Values estimated by a neural network for real and hypothetical materials (not simulated directly):

According to ML-r2SCAN, ScAl3 on ZnO(000-1) has a γ_int of -5.23 J/m^2. At the ML model of the study of adsorption in HSE06 (starting from r2SCAN's structures) level, the (001) surface plane of Zn3MgCa3 [P21/m] shows an E_ad of F using HSE06 of -2.64 eV. At the ML-r2SCAN+rVV10 level, amorphous Al42Ga35Zn14Cu9 oxide (remark: a learned potential made the glass) shows a density ρ of 4.33 g cm⁻³. According to ML-r2SCAN+U, the neutral O vacancy (Vac_O) in V4Ga2O9 [C2/c] (O-rich) has a defect formation enthalpy ΔH_f of 5.28 eV. At the ML-r2SCAN level, SrCa6O17P4 [R-3m] (remark: without LO-TO splitting) shows a maximum zone-center phonon frequency (no LO-TO splitting) of 1124 cm^-1. At the ML model of an optimally tuned hybrid with spin-orbit coupling level, TlNaSe2 [R-3m] shows a predicted energy gap of 1.01 eV. According to ML-r2SCAN with hybrid band edges, a-B0.8Dy0.2O1.5 in contact with GaN (remark: a learned potential made the glass; this method failed a lab check; 4f levels left out) has a CBO (barrier for electrons) of 3.79 eV. At the ML-r2SCAN+D3 level, Pd4Ag6Cr3Se2 [Cmcm] shows a predicted energy gap of 0.00 eV.